Estimates, from a fitted model

For each compound: ML-estimated Debye temperature θ_D [kelvin]; ML-estimated room-temperature thermal conductivity [W/(cm K)]; ML-estimated formation enthalpy [eV/atom]
Li₀.₈₈Nb₃O₀.₂₉N₃.₇₁, 510 0.19 -1.3
RuSi₀.₇₅Ge₀.₂₅, 450 0.067 -0.58
Nd₂CuSi₃, 410 0.16 -0.76
Cr0.9Mo0.1B4, 1100 0.26 -0.30
Ce₂Ga₃Si₅, 320 0.16 -0.49
B₂Ir₅P, 280 0.15 -0.29
TiP₄, 530 0.062 -0.57
LuIn₂, 200 0.22 -0.49
PbBr₄, 100 0.0055 -0.56
TbCo₂B₂N, 510 0.22 -0.78
TiV₂Mo, 370 0.26 -0.09
BaNa₂O₂, 380 0.035 -2.1
BaSb₂Pd₂, 220 0.25 -0.8
Er₂SnPd₂, 210 0.18 -1.0
Ba₀.₈₉Ir₄P₁₁.₈As₀.₂ (Im-3), 400 0.08 -0.75
B₂Mo₀.₀₅W₀.₉₅, 630 0.52 -0.34
Si₁₇Rh₁₀, 480 0.24 -0.59
Sc0.1Mg0.9Pd1.25Sb, 260 0.15 -0.70
Pt₄Ni₇As₄.₂In₁.₈, 240 0.13 -0.36
BaK₂SiS₄, 230 0.011 -1.7
Li₂SnO₂, 360 0.035 -1.8
Cu₀.₃₇Ni₀.₆₃ (Fm-3m), 410 1.2 -0.02
As2EuSr, 220 0.018 -1.3
NaLaSn (F-43m), 230 0.017 -0.63